{"formula": "AlNi5Zn4", "sg": "P4/mmm, no. 123", "xc": "ML-r2SCAN", "energy of formation [eV per atom]": -0.32}
{"formula": "B-terminated aluminium diboride-type ZrB2 (0001) covered by Rh (111)", "xc": "ML-r2SCAN+rVV10", "remark": "this method failed a lab check", "work of separation [J/m²]": 5.37}
{"formula": "ScAlV7As7Se10", "sg": "Pnma, no. 62", "xc": "ML-r2SCAN+rVV10", "mean electron mass [electron masses]": 1.74}
{"formula": "CsGe5Te10 (01-1) surface", "sg": "P-1, no. 2", "xc": "ML-r2SCAN+rVV10", "surface energy [J/m²]": 0.22}
{"formula": "amorphous iron-nickel-zirconium (55 at.% Fe, 28 at.% Ni and 17 at.% Zr)", "xc": "ML-r2SCAN", "remark": "a learned potential made the glass", "density [g/cm³]": 7.80}
{"formula": "non-crystalline silicon-tellurium (67 at.% Si and 33 at.% Te)", "xc": "ML-r2SCAN+rVV10", "remark": "a learned potential made the glass", "Young's modulus [GPa]": 46.6}
{"formula": "Al2FeAs8Se5S5", "sg": "P1, no. 1", "case": "substitutional F on the Se site, in the growth that favours it most", "xc": "ML-r2SCAN+rVV10 with HSE06 band edges", "remark": "further charges may be stable", "formation energy with Fermi level in mid gap [eV]": 1.64}
{"formula": "Sc(N2H5)2(SO4)2", "sg": "P-1, no. 2", "xc": "ML-r2SCAN+U+rVV10", "bulk modulus [GPa]": 38.3}
{"formula": "CsBa2SiO4F", "sg": "I4/mcm, no. 140", "xc": "ML-r2SCAN", "static permittivity": 12.4}
{"formula": "Sc2HfTe3", "sg": "I4/mmm, no. 139", "xc": "ML-r2SCAN, quasi-harmonic to first order", "mean linear thermal expansion at 300 K by r2SCAN [10⁻⁶/K]": 14.9}
{"formula": "La2NiIr2", "sg": "Immm", "case": "(100) surface", "xc": "ML-r2SCAN", "work function [eV]": 2.84}
{"formula": "ZrPO4", "sg": "P2/c, no. 13", "xc": "ML-r2SCAN+U and HSE06", "electronic permittivity": 3.64}
{"formula": "Tl2ZnSiS4", "sg": "I-42m, no. 121", "case": "at 300 K", "xc": "ML-r2SCAN+rVV10", "isotopically pure lattice thermal conductivity [W/(m K)]": 0.79}
{"formula": "Ba7Sn3B7N7O11 (0001) surface", "sg": "R3m, no. 160", "case": "from the bulk band edges", "xc": "ML-HSE06", "ionization potential [eV]": 4.19}
{"formula": "amorphous ZrO2 with a crystalline Zr3ScC4 overlayer, with 2 interfacial O atoms per nm²", "xc": "ML-r2SCAN", "remark": "a learned potential made the glass; this method failed a lab check", "effective work function [eV]": 3.49}
{"formula": "Be2ZnCoGeTe5S2", "sg": "I-4, no. 82", "xc": "ML-r2SCAN+rVV10", "remark": "without LO-TO splitting", "top optical phonon [cm⁻¹]": 536}
{"formula": "MnTaCo2", "sg": "P4/mmm, no. 123", "xc": "ML-r2SCAN", "estimated band gap [eV]": 0.00}
{"formula": "amorphous ZrO2 with a Ru3Sr overlayer", "xc": "ML-r2SCAN", "remark": "a learned potential made the glass", "unrelaxed work of separation [J/m²]": 2.42}
{"formula": "Pt2Ti4N3", "sg": "P-3m1, no. 164", "case": "neutral N vacancy, N-rich", "xc": "ML-r2SCAN", "defect formation energy [eV]": 2.73}
{"formula": "Mn3Nb2Mo (102) surface", "sg": "P2_1/m, no. 11", "xc": "ML-r2SCAN", "work function [eV]": 3.96}
{"formula": "Sr2HfMnO6", "sg": "P-43n, no. 218", "xc": "ML-r2SCAN", "hole mass [m_e]": 2.11}
{"formula": "HfNbSc2", "sg": "P4/nmm", "xc": "ML-r2SCAN", "resistivity at 300 K [μΩ cm]": 79}
{"formula": "Ca3Sb2Se6 (113) surface", "sg": "Cccm, no. 66", "xc": "ML-r2SCAN", "ionization potential [eV]": 4.69}
{"formula": "Ca4SnSe4S", "sg": "C2/m", "case": "neutral Sn vacancy, Sn-rich", "xc": "ML-r2SCAN+rVV10", "defect formation energy [eV]": 1.45}
{"formula": "Fm-3m Ni(100) on P-6m2 WN(0001)", "xc": "ML-r2SCAN+rVV10", "remark": "this method failed a lab check", "work of separation [J/m²]": 6.39}
{"formula": "CaCdFeAlO5", "sg": "P2_12_12_1, no. 19", "case": "at 300 K", "xc": "ML-r2SCAN", "isotopically pure lattice thermal conductivity [W/(m K)]": 3.6}
{"formula": "NaSbTe2", "sg": "R-3m, no. 166", "xc": "ML-optB86b-vdW", "energy of formation [eV per atom]": -0.47}
{"formula": "TaNi3/CdZnTe2 (001) stack", "xc": "ML-r2SCAN", "interface energy [J/m²]": 1.22}
{"formula": "Ti3Nb4Mo3Pd6 (100) surface", "sg": "Im-3m, no. 229", "xc": "ML-r2SCAN", "work function [eV]": 4.05}
{"formula": "orthorhombic CsCuO (100) on a tetragonal CuGaS2 (110) substrate", "xc": "ML-r2SCAN+rVV10 with HSE06 band edges", "valence offset (film less substrate) [eV]": 0.88}
{"formula": "SnTiO4 (11-1) surface", "sg": "P2_1/c, no. 14", "case": "from the bulk band edges", "xc": "ML-r2SCAN+U", "ionization potential [eV]": 7.98}
{"formula": "Li3PdGa3O8", "sg": "R-3m, no. 166", "xc": "ML-r2SCAN", "mean electron mass [electron masses]": 1.09}